Machine-learning estimates, not calculations

Within ML-predicted HSE06, interstitial F next to interstitial Fe in monoclinic ZrO2 (P21/c) is found to have a binding energy of the complex formed via F_i(0) + Fe_i(+3) → F_i–Fe_i(+3) of 0.36 eV.